formula & space group & case & functional & workfunction [eV] \\
\hline
monoclinic La$_{4}$GeSeS$_{2}$ & P2/m & (1 0 -1) surface & ML-r2SCAN+rVV10 & 2.65 \\
orthorhombic AgP & Cmcm & (0 1 0) surface & ML-r²SCAN & 4.50 \\
monoclinic Dy$_{2}$PdGe & P2$_{1}$/m & (0 0 1) surface & ML-GGA-PBEsol & 2.64 \\
Nb2GeN & P63/mmc & (10-14) surface & ML-r2SCAN+rVV10 & 3.89 \\
TaAcO & P2/c & (10-1) surface & ML-r2SCAN+rVV10 & 2.48 \\
Ti4Au2C3 & P-3m1 & (10-14) surface & ML-r²SCAN & 4.04 \\
rhombohedral GaAl$_{2}$Ge & R3m & (0001) surface & ML-r²SCAN & 4.45 \\
tetragonal ZrNi$_{2}$Cu & I4/mmm & (1 1 4) surface & ML-r2SCAN+rVV10 & 4.17 \\
monoclinic ZnGaCo$_{8}$Si$_{4}$Ni$_{8}$ & C2/m & (2 0 -1) surface & ML-r²SCAN & 4.67 \\
trigonal WRu$_{3}$Si$_{2}$ & P-3m1 & (30-31) surface & ML-r²SCAN & 4.72 \\
orthorhombic Ce$_{4}$Ni$_{3}$N$_{7}$ & Immm & (1 1 0) surface & ML-r²SCAN & 3.60 \\
tetragonal V$_{3}$Mo & P4/mmm & (1 1 4) surface & ML-r²SCAN & 4.06 \\